Throughout this document, values are a machine-learned model's estimates of what the named functional would produce, not calculations or measurements. Some random noise has been added.

ML-estimated hybrid DFT (HSE06) pairing energy (positive = bound) for neutral pair from neutral constituents for the La-Zn pair (La(Ge)–Zn(i)) in diamond-cubic Ge: 2.4 eV.
When interstitial nickel trapped by a dopant-vacancy complex of composition Al2V in diamond-cubic Ge (Fd-3m) is treated with ML-estimated hybrid DFT (HSE06), the trapping energy (energy released when the neutral cluster binds one more neutral interstitial) is about 2.5 eV.
The ML-estimated hybrid DFT (HSE06) number for the binding energy (positive if they attract) (between neutral defects) of a defect pair of Ni on a lattice site and interstitial F in diamond cubic silicon (Fd-3m) is 1.5 eV.
The ML-estimated hybrid DFT (HSE06) number for the incremental interstitial binding energy of diamond-cubic Ge (Fd-3m) containing an extra molybdenum atom between lattice sites attached to a monovacancy with one B substituted in its first shell (remark: all defects neutral) is 4.0 eV.
Modelling a calcium-on-silicon substitution neighboring a tin-on-silicon substitution in zinc blende Si0.5Ge0.5 (F-43m, No. 216, an ordered alloy) with ML-estimated hybrid DFT (HSE06), one finds that the Eb (positive if bound) for neutral defects is 0.1 eV.
In the case of the Hf–vacancy complex (Hf_i–V_Ge) in germanium, the binding energy (neutral pair from neutral constituents, energy released on pairing) from ML-estimated hybrid DFT (HSE06) is 2.82 eV.
With ML-estimated hybrid DFT (HSE06), the pair binding energy for neutral pair from neutral constituents (positive if bound) for Pd on Si's site next to interstitial Zr in zinc-blende SiGe (F-43m, an ordered alloy) is 2.1 eV.
Next is the defect in silicon-I made by adding an extra copper atom between lattice sites to the dopant-decorated vacancy GaV, where ML-estimated hybrid DFT (HSE06) puts the interstitial detachment energy (cost of moving the added interstitial far from the cluster, all species neutral) at 3.7 eV.
At the ML-estimated hybrid DFT (HSE06) level, the binding energy (positive if they attract) (between neutral defects) for an Au atom occupying a Si lattice site complexed with a H interstitial defect in zinc-blende SiGe (F4̄3m, cubic, ordered alloy) is 1.4 eV.
The value we adopt for the ML-estimated hybrid DFT (HSE06) interstitial binding energy (relative to the existing neutral cluster and a distant neutral interstitial, positive if bound) of aluminum at an interstitial site trapped by a vacancy decorated with one P on adjacent substitutional sites in α-germanium is 5.2 eV.
